Surrogate-model predictions

Formula; Symmetry; Case; Theory; Result
Si2N2O; Cmc21; Mo_int(+3), orthorhombic; ML-predicted HSE06; migration energy 0.98 eV
GaAs; -; interstitially diffusing W carrying total charge 0, zinc-blende; ML-estimated HSE06; energy barrier for diffusion (excluding formation) 1.3 eV